Estimated by a model fitted to DFT

monoclinic HfO2, Fe_Hf-Na_i pair by ML-predicted HSE06 => neutral complex dissociation energy 5.11 eV